{"compound": "monolayer SnSe/ZrSiS", "method": "ML-r²SCAN+rVV10 with HSE06 band edges", "remark": "this method failed a lab check", "Ec − EF at the interface [eV]": 1.33}
{"compound": "monolayer α-In2Se3 (octahedral In down)/Ir(110)", "method": "ML-r²SCAN+rVV10 with HSE06 band edges", "remark": "this method failed a lab check", "Ec − EF at the interface [eV]": -0.27}
{"compound": "monolayer WSSe (S side down)/Cu3Au(111)", "method": "ML-r²SCAN+rVV10 with HSE06 band edges", "remark": "this method failed a lab check", "Ec − EF at the interface [eV]": 0.47}
{"compound": "monolayer GeS/Rh(110)", "method": "ML-r²SCAN+rVV10 with HSE06 band edges", "remark": "this method failed a lab check", "Ec − EF at the interface [eV]": 0.98}
{"compound": "monolayer Sb2Te3/Fe(110)", "method": "ML-r²SCAN+rVV10 with HSE06 band edges", "remark": "this method failed a lab check", "Ec − EF at the interface [eV]": -0.25}
{"compound": "monolayer Sb2Te3/Cu3Au(111)", "method": "ML-r²SCAN+rVV10 with HSE06 band edges", "remark": "this method failed a lab check", "Ec − EF at the interface [eV]": -0.26}
{"compound": "monolayer WSSe (Se side down)/AuIn2(111)", "method": "ML-r²SCAN+rVV10 with HSE06 band edges", "remark": "this method failed a lab check", "Ec − EF at the interface [eV]": 0.87}
{"compound": "monolayer MoS2/Cu(111)", "method": "ML-r²SCAN+rVV10 with HSE06 band edges", "remark": "this method failed a lab check", "Ec − EF at the interface [eV]": 0.50}
{"compound": "monolayer SnSe2/Al(110)", "method": "ML-r²SCAN+rVV10 with HSE06 band edges", "remark": "this method failed a lab check", "Ec − EF at the interface [eV]": 0.43}
{"compound": "monolayer SnSe2/RuO2(110)", "method": "ML-r²SCAN+rVV10 with HSE06 band edges", "remark": "this method failed a lab check", "Ec − EF at the interface [eV]": 0.43}
{"compound": "monolayer BiOCl/Cd(10-10)", "method": "ML-r²SCAN+rVV10 with HSE06 band edges", "remark": "this method failed a lab check", "Ec − EF at the interface [eV]": -0.29}
{"compound": "monolayer phosphorene/Pd(110)", "method": "ML-r²SCAN+rVV10 with HSE06 band edges", "remark": "this method failed a lab check", "Ec − EF at the interface [eV]": 0.59}
{"compound": "monolayer PbI2/NbC(100)", "method": "ML-r²SCAN+rVV10 with HSE06 band edges", "remark": "this method failed a lab check", "Ec − EF at the interface [eV]": -0.47}
{"compound": "monolayer Sb2Te3 on IrTe2", "method": "ML-r²SCAN+rVV10 with HSE06 band edges", "remark": "this method failed a lab check", "Ec − EF at the interface [eV]": 0.23}
{"compound": "monolayer α-In2Se3 (tetrahedral In down)/PdTe2", "method": "ML-r²SCAN+rVV10 with HSE06 band edges", "remark": "this method failed a lab check", "Ec − EF at the interface [eV]": 0.70}
{"compound": "monolayer WSSe (S side down)/Sb(0001)", "method": "ML-r²SCAN+rVV10 with HSE06 band edges", "remark": "this method failed a lab check", "Ec − EF at the interface [eV]": 0.26}
{"compound": "monolayer MoTe2 on Ti(10-11)", "method": "ML-r²SCAN+rVV10 with HSE06 band edges", "remark": "this method failed a lab check", "Ec − EF at the interface [eV]": 0.67}
{"compound": "monolayer MoSi2N4 on PdTe2", "method": "ML-r²SCAN+rVV10 with HSE06 band edges", "remark": "this method failed a lab check", "Ec − EF at the interface [eV]": 1.09}
{"compound": "monolayer MoS2/TaS2", "method": "ML-r²SCAN+rVV10 with HSE06 band edges", "remark": "this method failed a lab check", "Ec − EF at the interface [eV]": 1.71}
{"compound": "monolayer ZrSe2/Ir(111)", "method": "ML-r²SCAN+rVV10 with HSE06 band edges", "remark": "this method failed a lab check", "Ec − EF at the interface [eV]": 0.47}
{"compound": "monolayer ZrS2/Sn(101)", "method": "ML-r²SCAN+rVV10 with HSE06 band edges", "remark": "this method failed a lab check", "Ec − EF at the interface [eV]": 0.32}
{"compound": "monolayer Bi2Te3/Pt(111)", "method": "ML-r²SCAN+rVV10 with HSE06 band edges", "remark": "this method failed a lab check", "Ec − EF at the interface [eV]": -0.46}
{"compound": "monolayer GaS/Pt(100)", "method": "ML-r²SCAN+rVV10 with HSE06 band edges", "remark": "this method failed a lab check", "Ec − EF at the interface [eV]": 1.11}
{"compound": "monolayer HfS2/Au(100)", "method": "ML-r²SCAN+rVV10 with HSE06 band edges", "remark": "this method failed a lab check", "Ec − EF at the interface [eV]": 0.33}
{"compound": "monolayer Sb2Te3/Ru(10-10)", "method": "ML-r²SCAN+rVV10 with HSE06 band edges", "remark": "this method failed a lab check", "Ec − EF at the interface [eV]": -0.13}
{"compound": "monolayer WSSe (S side down) on Au(100)", "method": "ML-r²SCAN+rVV10 with HSE06 band edges", "remark": "this method failed a lab check", "Ec − EF at the interface [eV]": 0.66}
{"compound": "monolayer HfSe2/Cu(100)", "method": "ML-r²SCAN+rVV10 with HSE06 band edges", "remark": "this method failed a lab check", "Ec − EF at the interface [eV]": 0.20}
{"compound": "monolayer MoSSe (S side down) on Tl(10-10)", "method": "ML-r²SCAN+rVV10 with HSE06 band edges", "remark": "this method failed a lab check", "Ec − EF at the interface [eV]": 0.18}
{"compound": "monolayer PtS2/VN(100)", "method": "ML-r²SCAN+rVV10 with HSE06 band edges", "remark": "this method failed a lab check", "Ec − EF at the interface [eV]": 0.65}
{"compound": "monolayer Sb2Te3/Bi(01-12)", "method": "ML-r²SCAN+rVV10 with HSE06 band edges", "remark": "this method failed a lab check", "Ec − EF at the interface [eV]": -0.15}
{"compound": "monolayer SnS2 on TiN(110)", "method": "ML-r²SCAN+rVV10 with HSE06 band edges", "remark": "this method failed a lab check", "Ec − EF at the interface [eV]": 0.42}
{"compound": "monolayer GaS/NiSi2(110)", "method": "ML-r²SCAN+rVV10 with HSE06 band edges", "remark": "this method failed a lab check", "Ec − EF at the interface [eV]": 1.08}